tetragonal AgAlS2(101)/tetragonal CaHI(001) heterojunction by ML-r2SCAN+rVV10 with HSE06 band edges => valence band offset Ev(AgAlS2) − Ev(CaHI) 0.4 eV
CaY4AgHfBi (Fmmm), neutral Ca-site vacancy (VCa), Ca-rich by ML-r²SCAN => defect formation enthalpy ΔHf 1.5 eV
(120)-oriented CaZnSi2As4 surface (I-4) by ML-r2SCAN+rVV10 => ionisation energy 4.8 eV
hexagonal Cr2AlC(0001)/ilmenite-type CaSnO3(0001) interface by ML-r2SCAN+rVV10 (remark: this method failed a lab check) => separation work 1.1 J/m^2
Cu3Ga3Al (P-3m1) by ML-GGA-PBEsol => G 42 GPa
NaNpTa2O8 (C2/m) by ML-r²SCAN => average electron effective mass 5 m_0
Ge/AlxGa1−xAs (x = 0.25) heterojunction, (001) orientation, at the in-plane lattice constant of Si0.5Ge0.5 by ML-HSE06 with spin–orbit coupling (remark: this method failed a lab check) => conduction band offset Ec(Al0.25Ga0.75As) − Ec(Ge) 0.1 eV
YPa2CoO8 (P3) by ML-G0W0 with spin-orbit coupling => estimated Eg 2.8 eV
(102)-oriented La2GeSe surface (I4_1/amd) by ML-r²SCAN => surface energy per unit area 0.7 J/m^2
ZnBi2S4 (C2/c) by ML-r²SCAN => estimated Eg 1.7 eV
Ca2InAlS5 (Cmc2_1) by ML-HSE => high-frequency relative permittivity 5.4
hexagonal Cr2AlC(0001)/cubic MgAl2O4(110) interface by ML-r2SCAN+rVV10 (remark: this method failed a lab check) => separation work 1.9 J/m^2
Fr2SrCaBi2 (Pmc2_1) by ML-r2SCAN+rVV10 => average electron effective mass 0.14 m_0
wurtzite NiO, Li interstitial (Li_i), in the growth limit that most favours this defect by ML-r2SCAN with HSE06 band edges (remark: further charges may be stable) => ΔHf (EF = E_VBM + Eg/2) 1.1 eV
(10-1)-oriented NaCeAgS3 surface (P2_1/m), from the bulk band edges by ML-r2SCAN+rVV10 => ionisation energy 5.0 eV
Cr2MoO4(SeO3) (P2_1) by ML-HSE => high-frequency relative permittivity 4.2